Within ML-HSE06 + spin-orbit coupling, the GaN/In0.125Al0.75Ga0.125N heterojunction grown on Al0.375Ga0.625N(0001) (remark: this method failed a lab check) is found to have a conduction band lineup (In0.125Al0.75Ga0.125N measured from GaN) of 0.46 eV.
Within ML-r2SCAN, amorphous K23Sb13Se64 (remark: a learned potential made the glass) is found to have a static relative permittivity of 14.4.
Within ML-r²SCAN+rVV10, amorphous Zr42Pd24H23C11 at 2.658 g/cm³ (remark: a learned potential made the glass) is found to have a formation energy per atom of -0.40 eV atom⁻¹.
amorphous SiO2/HfO2 with an oxide layer of 75% Na and 25% Eu was studied in ML-r2SCAN (remark: a learned potential made the glass; this method failed a lab check; the HfO2 is largely crystalline), where its V_th shift equals -1.346 V.